ML estimates for materials that may not exist (not first-principles results):

ML-r²SCAN+rVV10 run on film of Ru(0001) on W-terminated W₂B(001) (remark: this method failed a lab check) finished: work of separation W_sep = 6.14 J m-2
ML-r²SCAN+rVV10 run on film of Al(001) on Ni₂B(101) (remark: this method failed a lab check) finished: work of separation W_sep = 3.94 J m-2
ML-r²SCAN+rVV10 with HSE06 band edges run on In(101) on BaSiF₆(101̄0) (remark: this method failed a lab check) finished: n-type Schottky barrier = 3.57 eV
ML-DFT-r2SCAN run on BiMg₂Zn₃ in P6/mmm finished: formation energy from the elements = -0.02 eV per atom
ML-DFT-r2SCAN run on (0 0 1) CuIn₆Al₂ surface in Fmmm finished: hydrogen adsorption energy calculated with the r²SCAN functional = 0.37 eV
ML-DFT-r2SCAN run on Pb₀.₄₇La₀.₂₂Si₀.₂Zr₀.₁₁O₁.₁₄₁N₀.₁₈₆ glass (remark: a learned potential made the glass) finished: ε_s = 19.8
ML-r²SCAN, quasi-harmonic to first order run on LaGeBO5 in P-3m1 finished: r²SCAN orientation-averaged coefficient of linear thermal expansion at 300 K = 4.7 ppm/°C
ML-r²SCAN+rVV10 run on Y₃RuSb₆ in Pmmn finished: estimated energy band gap = 0.00 eV
ML-r²SCAN+rVV10 run on SrNdY₂InTe₆ in P1̄ finished: κ_L (avg., isotopically pure, 300 K, r2SCAN-BTE) = 1.18 W/m-K
ML-DFT-r2SCAN run on (1 1 0) V₂NiRh surface in P4/mmm finished: specific surface energy = 2.61 J m-2
ML-DFT-r2SCAN run on U₂ZnC in P6₃/mmc, one zinc and one uranium atom with their lattice sites swapped, charge: 0 finished: antisite pair formation energy (nearby sites) = 2.57 eV
an ML model of a dielectric-dependent hybrid+SOC run on β-(Al₀.₆₂₅Ga₀.₃₇₅)₂O₃–β-Al₀.₂₅In₀.₅Ga₁.₂₅O₃ heterointerface on β-Ga₂O₃(001) (remark: this method failed a lab check) finished: band offset CBM(second layer) − CBM(first layer) = -1.29 eV